Source of all values: a machine-learned model estimating the named method's output, not calculations or measurements. Some random noise has been added.

Estimated overall cluster binding energy (all species neutral, positive when more stable than the fully separated parts) for a monovacancy with one P and one S substituted in its first shell in diamond-cubic Ge (No. 227) (ML-HSE06): 4.0 eV.
The ML-r²SCAN number for the interface segregation energy of one sulfur atom in place of a host Si atom at the boundary between Si (110) and a film of Hf₅Ge₃ (remark: an idealized interface) is about -3.0 eV.
ML-r²SCAN | Co (0001) on CaF₂ (111) with 6.6e14 atoms/cm² of silicon where the two meet (remark: not checked against measurements) | relaxed separation work (lower of the values for leaving the impurity on the film or on the substrate) | 0.5 J/m2
For the binding energy of the complex (positive means attraction) for neutral defects for interstitial Al next to interstitial Cr in diamond cubic Si (Fd-3m), the ML-HSE06 value is about 1.21 eV.
In the case of the Ir (111)/ReB₂ (10-10) junction incorporating chlorine at a coverage of 3/4 ML (remark: not checked against measurements), the work of separation (relaxed, with the impurity staying on whichever surface gives the lower energy) from ML-r²SCAN is 0.51 J/m2.
ML-r²SCAN+rVV10 | Au (001) bonded to TiN (001) with 7.5 atoms/nm² of chromium in between (remark: this method has passed no lab check, and failed one on pairs that react) | relaxed work of adhesion | about 2.5 J/m2
